GaFeCoAl intermetallic (space group I422, #97)
functional: ML-r2SCAN meta-GGA
Im(ε) at 633 nm: 20

vanadium palladium oxide (V3PdO) (space group P-421m, #113)
functional: ML-r2SCAN meta-GGA
Im(ε) at 633 nm: 27

yttrium niobium selenide (Y2Nb3Se6) (space group C2/m, #12)
functional: ML-r2SCAN meta-GGA
Im(ε) at 633 nm: 10

SrNi2Pd intermetallic (space group R-3m, #166)
functional: ML-r2SCAN meta-GGA
Im(ε) at 633 nm: 15

lithium europium gadolinium sulfide (LiEuGdS3) (space group Fmm2, #42)
functional: ML-r2SCAN meta-GGA
Im(ε) at 633 nm: 1

Ti2AgCa intermetallic (space group P4/mmm, #123)
functional: ML-r2SCAN meta-GGA
Im(ε) at 633 nm: 18

Ti3Al3Cr2Co4 intermetallic (space group Pmm2, #25)
functional: ML-r2SCAN meta-GGA
Im(ε) at 633 nm: 26

La2Ag2Au (space group Immm)
functional: ML-r2SCAN meta-GGA
Im(ε) at 633 nm: 12

VPdIr4Zn2 intermetallic (space group P4/mmm, #123)
functional: ML-r2SCAN meta-GGA
Im(ε) at 633 nm: 38

Ac3ScAl19Pt11 intermetallic (space group P4/mbm, #127)
functional: ML-r2SCAN meta-GGA
Im(ε) at 633 nm: 14

ScMo3Ge4 (space group Amm2)
functional: ML-r2SCAN meta-GGA
Im(ε) at 633 nm: 20

Ba4InSc3 intermetallic (space group Pmm2, #25)
functional: ML-r2SCAN meta-GGA
Im(ε) at 633 nm: 13

Au3PdMg2 intermetallic (space group Cmcm, #63)
functional: ML-r²SCAN+rVV10
Im(ε) at 633 nm: 12

ZrTa2Pd9 (space group I4/mmm)
functional: ML-r2SCAN meta-GGA
Im(ε) at 633 nm: 24

LaMgAgSn2 intermetallic (space group I-4m2, #119)
functional: ML-r2SCAN meta-GGA
Im(ε) at 633 nm: 19

CaAuAl2 intermetallic (space group Cmcm, #63)
functional: ML-r2SCAN meta-GGA
Im(ε) at 633 nm: 19

CuSn intermetallic (space group Pm-3m, #221)
functional: ML-r2SCAN meta-GGA
Im(ε) at 633 nm: 22

lanthanum palladium lead germanide (La2Pd4Pb3Ge) (space group P-4m2, #115)
functional: ML-r2SCAN meta-GGA
Im(ε) at 633 nm: 12

Si14YAl (space group P4/mmm, #123)
functional: ML-r2SCAN meta-GGA
Im(ε) at 633 nm: 15

Y3PdZn8 intermetallic (space group R3m, #160)
functional: ML-r2SCAN meta-GGA
Im(ε) at 633 nm: 19

LiSnBi3Te3 (space group Imm2)
functional: ML-r²SCAN+rVV10
Im(ε) at 633 nm: 31

calcium cadmium germanide (CaCdGe) (space group P4mm, #99)
functional: ML-r2SCAN meta-GGA
Im(ε) at 633 nm: 27

La5GeTe4 (space group I4/m, #87)
functional: ML-r²SCAN+rVV10
Im(ε) at 633 nm: 6

Sr3S2F (space group Immm)
functional: ML-r2SCAN meta-GGA
Im(ε) at 633 nm: 1

Sc3CoGa3 (space group C2/m)
functional: ML-r2SCAN meta-GGA
Im(ε) at 633 nm: 17

calcium platinum copper nitride (Ca2PtCuN) (space group P4/mmm, #123)
functional: ML-r2SCAN meta-GGA
Im(ε) at 633 nm: 17

Ca2La2Au intermetallic (space group C2/c, #15)
functional: ML-r2SCAN meta-GGA
Im(ε) at 633 nm: 15

Pt2SnSb (space group P-6m2)
functional: ML-r2SCAN meta-GGA
Im(ε) at 633 nm: 18

YNiGa3In intermetallic (space group Cmcm, #63)
functional: ML-r2SCAN meta-GGA
Im(ε) at 633 nm: 30

Zr11Sn10 intermetallic (space group I4/mmm, #139)
functional: ML-r2SCAN meta-GGA
Im(ε) at 633 nm: 19

Te3Ir4Pt2S9 (space group P4332)
functional: ML-r2SCAN meta-GGA
Im(ε) at 633 nm: 10

Ti5B3O (space group P63/mcm, #193)
functional: ML-r2SCAN meta-GGA
Im(ε) at 633 nm: 20